Learned estimates of DFT results for materials that may not exist (not first-principles results):

[ML-DFT (r2SCAN)] orthorhombic Ba2BiInTe5 in Cmc21, no. 36: electronic permittivity = 9.3